Machine-learning estimates, not calculations

We ran ML-HSE06 on the first-neighbour pair formed by one C atom in an interstitial position and Lu substituting for C in 4H-SiC and found that its binding energy with pair and constituents neutral is 2.09 eV.